Estimates for ideal, clean interfaces

According to ML-estimated r2SCAN+rVV10, a cubic LaNi2(100)/hexagonal Ti(10-11) stack has a separation work of 3.5 J m⁻². According to ML-estimated r2SCAN+rVV10, a hexagonal SrAg5(0001)/tetragonal BaTiO3(100) stack (remark: this method failed a lab check: work of separation) has a separation work of 1.2 J m⁻². At the ML-estimated r2SCAN+rVV10 level, a hexagonal Co(0001)/monoclinic Gd3BiO3(001) stack (remark: this method failed a lab check: work of separation) shows a separation work of 1.6 J m⁻². At the ML-estimated r2SCAN+rVV10 level, P-3m1 Ta2C(01-11) on P6/mmm AlB2(10-12) shows a separation work of 3.34 J m⁻².